Rough figures, taken from calculations and perturbed at random

crystal	space group	system	method	remark	result
α-aluminum oxide	-	gallium–carbon defect pair (Ga$_{Al}$–C$_{O}$)	approximate HSE	C_O–Ga_Al(+4) may not be converged	(4+/3+) thermodynamic transition level above the valence band edge 1.38 eV
ferroelectric orthorhombic hafnia	-	tantalum–lanthanum defect pair (Ta$_{Hf}$–La$_{Hf}$)	approximate HSE	-	(+/0) thermodynamic transition level above the valence band edge 0.55 eV
trigonal La$_{2}$O$_{3}$ (lanthana)	P$\bar{3}$m1	interstitial tantalum (Ta$_{i}$) diffusion, hexagonal, +5 charge state	approximate HSE	-	E$_{mig}$ within the (0 0 1) plane 1.51 eV
wurtzite AlN	P63mc	Be on Al's site next to Hf on Al's site	approximate HSE	-	E$_{b}$ (positive if bound) for (Be$_{Al}$–Hf$_{Al}$)$^{+}$ from Be$_{Al}^{0}$ + Hf$_{Al}^{+}$ 0.62 eV
4H-silicon carbide	-	phosphorus–gallium defect pair (P$_{Si}$–Ga$_{Si}$)	approximate HSE	-	E$_{b}$ (positive if bound) for (Ga$_{Si}$–P$_{Si}$)$^{0}$ from Ga$_{Si}^{-}$ + P$_{Si}^{+}$ 0.57 eV
baddeleyite (zirconium dioxide)	-	vacancy–titanium defect pair (V$_{Zr}$–Ti$_{Zr}$)	approximate HSE	some electrons of Ti_Zr–v_Zr(-5) may be the host's own; Ti_Zr–v_Zr(-5) may not be converged; Ti_Zr–v_Zr can rearrange into a lower defect; v_Zr can rearrange into a lower defect	E$_{b}$ (positive if bound) for (Ti$_{Zr}$–V$_{Zr}$)$^{5-}$ from Ti$_{Zr}^{-}$ + V$_{Zr}^{4-}$ -0.37 eV
β-gallium(III) oxide	C2/m	zinc–germanium defect pair (Zn$_{Ga}$–Ge$_{Ga}$)	approximate HSE	-	E$_{b}$ (positive if bound) for Fermi level in the middle of the gap 0.35 eV
GaN (gallium nitride)	-	carbon–aluminum defect pair (C$_{N}$–Al$_{Ga}$)	approximate HSE	-	E$_{b}$ (positive if bound) for (Al$_{Ga}$–C$_{N}$)$^{0}$ from Al$_{Ga}^{0}$ + C$_{N}^{0}$ -0.11 eV